# Predictions of a model fitted to DFT for known or invented materials

Q: What does ML-r²SCAN+rVV10 give for N22H24O6S2 (P-1)?
A: The hole mass is 12.5 m_e.

Q: What does ML-r²SCAN give for triclinic CaAlO2 (P1)?
A: The bulk modulus is 95 GPa.

Q: What does ML-r²SCAN+rVV10 give for orthorhombic Lu(OH)2Cl (Pnma)?
A: The mean electron effective mass is 1.06 m_e.

Task: estimate the ML-r²SCAN+rVV10 result for trigonal Sr2BaAs2 (P-3m1).
Answer: hole mass 0.91 m_e